Estimates from a network trained on simulations for materials that may not exist (not simulated directly):

With ML-r²SCAN+rVV10, we obtain for Hf2N2S in P-3m1, No. 164 a volume of 14 Å³ per atom.